# Values estimated by a neural network (not first-principles results)

Formula	Space group	Method	Result
Ca7La4Y2Co2O19	P42/m	ML-DFT (r2SCAN)	ε_ion 18
LiBa2Cu	P63/mmc	ML-DFT (r2SCAN)	absorptive part ε2 of the complex permittivity for 633 nm light 7